Learned estimates of DFT results for known or invented materials:

KY2BiAl2Ti2O12 (P1); ML-HSE06, of the electrons alone, at long wavelengths; n_max − n_min: 0.089
Te20O41 (P1), fluorine on the oxygen site; ML-HSE06 (remark: further charges may be stable); (0/+) donor level below the conduction band: 1.06 eV
Cs3Li9Nd4As8 (cesium lithium neodymium arsenide) (P-3m1), calculated at 300 K; ML-r2SCAN; median τ_ph (heat carriers): 10.5 ps
Hf2PaAuN (hafnium protactinium gold nitride) (P4/mmm); ML-r2SCAN; interband contribution to ε_2 at 5 eV: 8.10
intermetallic Gd2Co5Al4 (Fmmm); ML-r2SCAN; magnetization: 0.642 T
GePt2O6 (Cc); ML-GW (G0W0@r2SCAN); predicted minimum direct band gap with spin-orbit coupling: 2.77 eV
Mg3PtIn (Pm); ML-r2SCAN; ε_2 at 633 nm: 21.0
amorphous Nb47Al9Te44; ML-r2SCAN+rVV10 (remark: a learned potential made the glass); bond length (mean): 2.810 Å
MgSnAs2 (magnesium tin arsenide) (I-42d); ML-r2SCAN and r2SCAN+rVV10; ionic permittivity: 2.31
Cu2HgGeSeS3 (Cm), chlorine on the sulfur site; ML-r2SCAN with HSE06 band edges (remark: further charges may be stable); (0/+) donor level below the conduction band: 0.00 eV
intermetallic NbZn2 (P6222); ML-r2SCAN; ρ × λ (worst axis): 26.6 ×10⁻¹⁶ Ω m²
NiIrO4 (nickel iridium oxide) (I41md); ML-r2SCAN+U; unscreened free-carrier plasma energy ħω_p: 2.10 eV